Learned estimates of DFT results for real and hypothetical materials.

R-3 Y6WO12(11-20) on Pnma Sr2Ge(001) by ML-r²SCAN+rVV10 with HSE06 band edges => valence band offset (Y6WO12 relative to Sr2Ge) -3.98 eV
lithium chloride (100) on top of barium oxide (100) by ML-r²SCAN+rVV10 with HSE06 band edges => valence band offset (LiCl relative to BaO) -2.11 eV